Na4Zn3Hg2Ge2Te11 (Imm2); ML-GW (G0W0 from r2SCAN); predicted band gap: 1.34 eV
Am₃CNS (P3m1); ML-HSEsol; predicted band gap: 0.00 eV